Surrogate-model predictions.

We ran ML-r²SCAN on Si₂₉.₃Y₁₀.₈O₂₉.₉N₂₉.₉ glass (remark: a learned potential made the glass) and found that its low-frequency dielectric constant is 10.5.